Values estimated by a neural network for materials that may not exist

crystal & symmetry & functional & remark & result \\
\hline
Fm-3m KCl(100) on P31c Ge3N4(10-10) & - & ML-r2SCAN+rVV10 with HSE06 band edges & - & valence offset (film less substrate) -1.8 eV \\
NiMnAlSi & Pmma & ML-DFT-r2SCAN & - & shear modulus 93 GPa \\
amorphous Al66Ca23Ti11 oxide & - & ML-r2SCAN+rVV10 & a learned potential made the glass & density 3.1 g/cm³ \\
Br in Cu at 800 K & - & ML-DFT-r2SCAN & - & free energy of segregation to grain boundaries -1.1 eV \\